Surrogate-model predictions

When P21/m Pt6Si5(001) on Pnma MoO3(100) is calculated with estimated r2SCAN+rVV10 (remark: this method failed a lab check: work of separation), the ideal work of separation is 1.1 J m⁻².
We ran estimated r2SCAN+rVV10 on Cu(111) [Fm-3m]/Y6WO12(10-11) [R-3] (remark: this method failed a lab check: work of separation) and found that its ideal work of separation is 1.2 J m⁻².
When SrMg(100) [Pm-3m]/Al(100) [Fm-3m] is calculated with estimated r2SCAN+rVV10, the ideal work of separation is 1.8 J m⁻².
We ran estimated r2SCAN+rVV10 on Zr(0001) on In2O3(0001) (corundum structure) (remark: this method failed a lab check: a work of adhesion's change between two substrates) and found that its ideal work of separation is 3.2 J m⁻².